Learned estimates of DFT results for known or invented materials (not simulated directly):

Formula & Theory & Remark & Static dielectric constant \\
\hline
glassy Sc₂O₃-Ta₂O₅ (molar ratio 58:42) & ML-r2SCAN meta-GGA & a learned potential made the glass & 20.5 \\
glassy TiO₂-La₂O₃-WO₃ (molar ratio 64.4:14.9:20.7) & ML-r2SCAN meta-GGA & a learned potential made the glass & 24.1 \\
glassy Se₄₆S₄₅Si₉ & ML-r2SCAN meta-GGA & a learned potential made the glass & 5.78 \\
glassy Al₂O₃-MgO-SiO₂ (molar ratio 55:35.7:9.3) & ML-r2SCAN meta-GGA & a learned potential made the glass & 8.4 \\
amorphous Y65Cu19Ta16 oxide & ML-r2SCAN meta-GGA & a learned potential made the glass & 19.5 \\
amorphous Al87Hf10Zr3 oxide & ML-r2SCAN meta-GGA & a learned potential made the glass & 10.0 \\
amorphous Sb18Ge10Se51Te21 & ML-r2SCAN meta-GGA & a learned potential made the glass & 20.0 \\
glassy SrO-ZrO₂-Ta₂O₅ (molar ratio 50.3:38:11.7) & ML-r2SCAN meta-GGA & a learned potential made the glass & 16.5 \\
glassy Y₂O₃-Nb₂O₅-ZrO₂ (molar ratio 50:46.1:3.9) & ML-r2SCAN meta-GGA & a learned potential made the glass & 21.5 \\
amorphous Si75Mg25 oxynitride with 31% N & ML-r2SCAN meta-GGA & a learned potential made the glass & 6.97 \\
glassy Ga₂O₃-GeO₂-In₂O₃ (molar ratio 60.3:34.7:5) & ML-r2SCAN meta-GGA & a learned potential made the glass & 10.9 \\
glassy SiO₂-B₂O₃-BaO (molar ratio 58.7:25:16.2) & ML-r2SCAN meta-GGA & a learned potential made the glass & 5.43 \\
glassy Te₈₁W₁₉ & ML-r2SCAN meta-GGA & a learned potential made the glass & 24.9 \\
glassy Ta₄₄Si₂₇N₁₅H₁₄ (ρ = 1.914 g/cm³) & ML-r2SCAN meta-GGA & a learned potential made the glass & 16.3 \\
glassy Bi₂O₃-ZrO₂-Nb₂O₅ (molar ratio 29.8:47.3:22.9) & ML-r2SCAN meta-GGA & a learned potential made the glass & 25.8 \\
glassy Al₂O₃-SiO₂-SrO (molar ratio 22:41.5:36.6) & ML-r2SCAN meta-GGA & a learned potential made the glass & 8.2 \\